To the reader: each result here is what a machine-learned model estimates the named functional would give, not a calculation or measurement. Some random noise has been added.

We consider H at an interstitial site located at the SiGe(110)/Tm boundary (remark: an idealized interface), for which the surrogate r²SCAN segregation energy (final minus initial energy as the dopant leaves the semiconductor interior for the best interface site) is -1.7 eV.
Method: surrogate r²SCAN; property: segregation energy (negative when the best interface site is more stable than a site inside the semiconductor); structure: an extra Al atom between lattice sites in the interfacial region of RuO2 (rutile type)/SiGe(100) (remark: an idealized interface); value: -5.0 eV.
Going by surrogate r²SCAN, the segregation energy (final minus initial energy as the dopant leaves the semiconductor interior for the best interface site) for N at a site normally held by Si in the interfacial region of PdGa5 (relaxed from COD 1522867)/Si(110) (remark: an idealized interface) should be about -2.7 eV.
Modelling the S_i defect at the junction of Pt2Si and Si(110) (remark: an idealized interface) with surrogate r²SCAN, one finds that the energy of segregation (dopant at the optimal interface site minus dopant in the semiconductor) is about -0.7 eV.
In this work, the segregation energy (minimum dopant energy over interface sites minus its energy within the semiconductor) for P at a site normally held by Si placed at the GdSi2-on-Si(100) interface (remark: an idealized interface) at the surrogate r²SCAN level is -1.1 eV.
Method: surrogate r²SCAN; property: segregation energy (final minus initial energy as the dopant leaves the semiconductor interior for the best interface site); structure: the Na_i defect in the interfacial region of a-Y0.8Al0.2O1.5/Si(100) (remark: an idealized interface; a learned potential made the glass); value: about -2.7 eV.
If you need the bulk-to-interface segregation energy for substitutional Ga on the Si site at the buried interface of Sn-covered Si(110) (remark: an idealized interface), surrogate r²SCAN gives -1.0 eV.
